ML estimates for possibly hypothetical materials (not calculations)

LaDy$_{10}$Ga$_7$Ge$_3$Rh$_6$ [No. 187] by ML-r²SCAN -> ħω_p 2.37 eV
VNi4GeS3O3 [P-1] by ML-r2SCAN+U, with HSE06's ε∞ -> static dielectric constant ε$_0$ 17.4